Estimates, from a fitted model

For each compound: ML-estimated formation enthalpy [eV/atom]; ML-estimated highest zone-center phonon frequency [cm⁻¹]; ML-estimated volume per atom V₀ [Å³/atom]; ML-estimated Debye temperature [K]; ML-estimated Young's modulus [GPa]
Co<sub>2</sub>In<sub>3</sub>: -0.03 236 17.58 299 138
F<sub>12</sub>Rb<sub>4</sub>Zn<sub>3</sub>: -2.64 416 15.45 291 53
Fm-3m Cr<sub>23</sub>N<sub>6</sub>: -0.23 637 10.72 569 307
BrCdHO: -1.17 1903 16.22 217 44.4
AlCo<sub>3</sub>N: -0.43 584 10.25 500 255
As<sub>3</sub>Sc<sub>2</sub>Y: -1.53 257 21.5 372 138
BiCo: 0.10 235 18.64 244 144
Ga<sub>2</sub>Tb<sub>3</sub>: -0.63 182 25.8 231 82
BrLu<sub>5</sub>O<sub>7</sub>: -3.73 652 15.05 343 164
SbSe: -0.23 199 27.4 191 45.7
HfPd5: -0.58 219 15.34 294 195
Dy<sub>0.03</sub>Gd<sub>0.97</sub>CoO<sub>2.968</sub>: -2.60 671 10.57 474 240
Co10.1Mo2.9: -0.03 283 11.67 486 292
P63mc SnC: 0.49 679 15.84 457 217
NaSm6H2NO12: -2.97 1452 13.26 363 121
I-42d RbTlSe2: -0.74 202 31.7 138 27.8
Gd<sub>0.9</sub>Ce<sub>0.1</sub>: -0.09 125 33.3 167 52
TbH3: -0.63 1524 9.78 430 128
Cl<sub>6</sub>Mg<sub>3</sub>Se<sub>2</sub>Zr: -1.95 369 23.8 248 40.2
La6O13: -3.26 709 14.90 410 162
C2/c Ca<sub>5</sub>Pt<sub>2</sub>: -0.67 195 29.1 209 42.6
GeWO4: -1.97 835 10.74 507 239
NbPO4: -2.65 1132 12.68 454 113
AuHg2: -0.06 123 21.5 117 40.4